Machine-learning estimates, not calculations

ML-predicted r²SCAN+rVV10 gives a Pd₄S (110)/BaNiO₃ (101̄0) stack (remark: this method failed a lab check: work of separation) an interfacial work of separation of 1.28 J/m².